Machine-learning estimates, not calculations

ML-predicted r2SCAN predicts that C migration by the interstitial mechanism in GeO2 (P3121) (α-quartz, charge +4) has a kinetic barrier to long-range diffusion of 1.31 eV.
estimated r2SCAN predicts that the -1 state of vacancy-mediated Ta_Ga (V_Ga partner) in zinc-blende GaP has a migration barrier of 2.18 eV.